Task: estimate the ML-r2SCAN result for Ca2Pd2W (space group Immm).
Answer: transverse speed of sound 2.13 km s⁻¹

Task: estimate the ML-r2SCAN result for Pu5ScBi4 (space group I4/m).
Answer: imaginary dielectric function ε$_{2}$ (interband only) at 2 eV 14.8